Approximate values from a learned model for real and hypothetical materials (not calculations).

Within ML-HSE06, S₄C₂ (P4₂nm, tetragonal) is found to have a predicted band gap E_g of 3.22 eV.

Within ML-HSE06, Sb₂O₅Se (Aem2, orthorhombic) is found to have a predicted band gap E_g of 3.76 eV.

Within ML-HSE06, CaYAgTe2S (Cmcm) is found to have a predicted band gap E_g of 1.44 eV.

Within ML-HSE06, Sr3PbS4 (R-3m) is found to have a predicted band gap E_g of 2.97 eV.

NbMo4Re2Se8 (P-1) was studied in ML-HSE06, where its predicted band gap E_g equals 0.64 eV.

Within ML-DD-r2SCANH with spin-orbit coupling, ScSbSe3 (C2/c) is found to have a predicted band gap E_g of 1.54 eV.

Within ML-HSE06, Cs₂ScH₂P₂O₆F (P3̄m1, trigonal) is found to have a predicted band gap E_g of 6.66 eV.

Na2Mo2O7 (C2) was studied in ML-HSEsol, where its predicted band gap E_g equals 4.75 eV.

Within ML-HSE06, FrAgPS3 (C2/m) is found to have a predicted band gap E_g of 2.97 eV.

InSi₄P (C2, monoclinic) was studied in ML-G0W0 with spin-orbit coupling, where its predicted band gap E_g equals 1.06 eV.

Within ML-GW (G0W0 from r2SCAN), Cu3Ge5P6 (I-43m) is found to have a predicted band gap E_g of 0.99 eV.

HgGa2GeSb4 (I-42m) was studied in ML-evGW0, where its predicted band gap E_g equals 0.19 eV.